Estimates, from a fitted model

For each compound: ML-estimated static relative permittivity; ML-estimated band gap [electron-volts]; ML-estimated heat conductivity [W/(m K)]; ML-estimated formation enthalpy [eV/atom]; ML-estimated melting point [K]
K2BaAs2O7 = 9.1, 4.91, 1.6, -2.17, 1259
BaTiGe3O9 = 12.3, 3.93, 2.0, -2.46, 1618
Mg1.8Fe0.22Si0.2Nd0.8O4 = 14.1, 3.09, 3.1, -3.15, 1837
Ba3TlP2IO11 = 10.4, 4.04, 1.1, -2.54, 1399
triclinic LaSBr3O2 (P-1, triclinic) = 7.7, 4.06, 1.3, -1.88, 732
SrNd2ZnSe5 = 18.5, 1.96, 0.9, -1.89, 1564
Mg5V4SiO17 = 8.6, 3.34, 3.3, -2.79, 1502
HfMgSb2Te8 = 45.3, 0.40, 0.75, -0.48, 1032
Sr3MgV2O9 = 16.1, 2.96, 3.0, -3.05, 1772
Zn2Si7Se9S7 = 7.1, 3.00, 1.8, -0.70, 990
Ru0.1Co0.9O2 = 15.3, 0.93, 11, -1.11, 1239
cubic Be0.3Zn0.7O (Fm-3m, cubic) = 13.9, 4.20, 5.5, -2.13, 1699
Ge0.95Si0.05 = 15.7, 0.77, 15, -0.03, 998
Yb4S3F6 = 13.0, 3.04, 2.7, -3.46, 1613
CuTeH2S5 = 10.7, 1.72, 1.4, -0.09, 548
SrHf0.6Ti0.4O3 = 55, 3.61, 4.2, -3.59, 2650
CsMgP3O9 = 5.8, 7.75, 1.8, -2.66, 1265
Ca2CuGe2O7 = 11.5, 3.21, 3.1, -2.33, 1609
rhombohedral NbCrMn2O6 (R3, rhombohedral) = 22.5, 2.19, 2.9, -2.45, 1954
CoTeTaO6 = 17.4, 2.79, 4.5, -1.95, 1605
orthorhombic KNdNb2O7 (Pmc21, orthorhombic) = 51, 3.70, 1.2, -3.07, 1698
Ba(ClO3)2 = 6.4, 7.59, 1.6, -0.89, 619
tetragonal Cu2Ti(ZrO4)2 (P4bm, tetragonal) = 29.0, 2.26, 2.6, -2.72, 1867
Ge5.4Zr0.6F10O7 (P21/m) = 7.0, 6.07, 3.2, -2.52, 892